Estimated by a model fitted to DFT

- MgAu(110)/AgYTe₂(101): surrogate r2SCAN+rVV10 (remark: this method failed a lab check: work of separation) interface separation energy 0.93 J/m²
- orthorhombic perovskite-type LaInO₃(010)–Sb(0001) interface: surrogate r2SCAN+rVV10 (remark: this method failed a lab check: a work of adhesion's change between two substrates) work of interfacial separation per unit area 1.16 J/m²
- TiIr₃(110)/Nb₄O₅(100): surrogate r2SCAN+rVV10 interface separation energy 4.6 J/m²
- La(111) on TiAl-ended Ti3AlC(001) (antiperovskite structure): surrogate r2SCAN+rVV10 (remark: this method has passed no lab check, and failed one on pairs that react) work of interfacial separation per unit area 2.18 J/m²